Values estimated by a neural network for materials that may not exist (not simulated directly):

ML-r²SCAN gives TiTaGe2Hf2 [Pmma] a reflectance (450 nm) of 47.5 %.
ML-r²SCAN predicts that La4InIr2PdAu [I-42d] has an interband ε2 (1.25 eV) of 25.5.
ML-r²SCAN with HSE06's shift gives amorphous Sc57Cu43 oxide (remark: a learned potential made the glass; this method failed a lab check) a refractive index at 633 nm of 2.131.
ML-r²SCAN gives CeCoAl4 [Pmma] a lead of parallel spins over the best other order of -3 meV per magnetic atom.
ML-r²SCAN predicts that Mn2Co6Al7Pb [P4/nmm] has a size of the spin polarisation at Fermi level of 0.9 %.
ML-r²SCAN predicts that Fe2CuAg3Ge2S8 [I-42m] has an electron density of states mass of 4.0 m_e.
ML-r²SCAN predicts that LiAtO3 [P63] has a distance to the next valence band of 0.211 eV.
ML-r²SCAN gives LiGdMgCuF8 [I422] a magnetic moment of 0.426 μB/atom.
ML-r²SCAN+U predicts that Ba2Fe(BO3)2 [C2/m] (at 300 K) has a lattice thermal conductivity of 2.57 W/(m K).
ML-r²SCAN predicts that Sr3RuAg [C2/m] has a reflectance (650 nm) of 53.4 %.
ML-r²SCAN gives Sc3TiAl12Pd7Rh4 [R-3m] an interband ε2 (5 eV) of 7.55.
ML-r²SCAN+rVV10 predicts that KHgBr2Cl [P21/m] has a distance to the next conduction band of 0.62 eV.
ML-r²SCAN predicts that ScPtZn2 [Cmcm] has a states at Fermi level with spin-orbit coupling of 0.484 per eV per atom.
ML-r²SCAN gives Ra2InGaO5 [P-1] a zero point energy of 49.1 meV/atom.
ML-r²SCAN gives CaGaAlO4 [Pmm2] a volume of 12.6 Å³/atom.
ML-r²SCAN with spin–orbit coupling predicts that C14H12N2O6 [P21/c] has a conduction spin splitting of 0.0 meV.
ML-r²SCAN predicts that V3Pt3Si2 [Pmm2] has a unscreened plasma energy of free electrons of 2.31 eV.
ML-r²SCAN predicts that Ba4Sn4O11 [P1] has an electron density of states mass of 0.60 m_e.
ML-r²SCAN gives Sr3RuO6 [P21/c] a mean sound speed of 3.19 km/s.
ML-r²SCAN+rVV10 and r²SCAN predicts that MgZnS2 [I-42d] has a largest harvesting figure of 1.06 GPa.
ML-r²SCAN gives PCuAl2 [P4/mmm] a magnon bandwidth of 368 meV.
ML-r²SCAN shifted to the HSE06 gap gives Cs2LiTaO4 [P-1] a birefringence at 589 nm of 0.0177.
ML-r²SCAN predicts that Y2Pd4SnB3 [P-4m2] has a resistivity times mean free path along worst axis of 24.3 ×10⁻¹⁶ Ω m².
ML-r²SCAN gives Mg9Ga4Ge15Rh6 [C2/m] an absorption of a small sphere in water (700 to 1350 nm) of 4.69 μm²/μm³.